Task: estimate the ML-r2SCAN result for As2Ga2MgSb2Sn (C2).
Answer: ion-clamped dielectric constant (r²SCAN) 13.6

Task: estimate the ML-HSE06 result for Ag3AlCl8F4Y2 (P-1).
Answer: optical dielectric constant 2.88

Q: What does ML-r2SCAN give for Al3In2N6Sc (P-1)?
A: The optical dielectric constant is 5.30.

Q: What does ML-r2SCAN and r2SCAN+rVV10 give for Al8S3Se9 (P3m1)?
A: The optical dielectric constant is 5.77.

Q: What does ML-HSE06 give for BaFe2O6Sr2 (I4/mmm)?
A: The optical dielectric constant is 4.26.

Q: What does ML-r2SCAN give for AgIn5S4Se4 (P-42m)?
A: The ion-clamped dielectric constant (r²SCAN) is 6.62.

Task: estimate the ML-r2SCAN result for ZnSbBO5 (C2/c).
Answer: optical dielectric constant 3.64

Task: estimate the ML-r2SCAN result for K3LiNa2P18 (P1).
Answer: ion-clamped dielectric constant (r²SCAN) 4.93